Surrogate-model predictions.

Calculations on Pb4ScTa3O13 [R3m, No. 160] with ML-r²SCAN yield a hole effective mass of 1.8 m₀.
Calculations on a film of cadmium germanium arsenide (100) [I-42d] on rubidium trisulfide (110) [Cmc21] with ML-r2SCAN+rVV10 with HSE06 band edges yield a valence band offset ΔEv (positive if lower in Rb2S3) of 0.6 eV.
With ML-HSE, we obtain for NaGdOF2 [Pnma, No. 62] a predicted energy gap of 5.8 eV.
Calculations on Y3Sn [Pm-3m] with ML-GGA-PBEsol yield a compression modulus of 57 GPa.
Calculations on amorphous La54As46 oxide with ML-r²SCAN (remark: a learned potential made the glass) yield a predicted band gap Eg including band-tail states of 3.9 eV.
Calculations on amorphous Hf82La18 oxynitride with 25% N with ML-r2SCAN+rVV10 (remark: a learned potential made the glass) yield a ΔE_form of -3.2 eV atom⁻¹.
With ML-HSE06 + SOC, we obtain for the In0.0625Al0.875Ga0.0625As/Al0.9375Ga0.0625As0.875P0.125 heterojunction, (001) orientation, at the in-plane lattice constant of GaAs (remark: this method failed a lab check) a valence band offset ΔEv (positive if lower in Al0.9375Ga0.0625As0.875P0.125) of 0.1 eV.
Calculations on amorphous Ge15Te14S71 (at.%) with ML-r2SCAN with HSE06's shift (remark: a learned potential made the glass; this method failed a lab check) yield a predicted Tauc gap of 1.7 eV.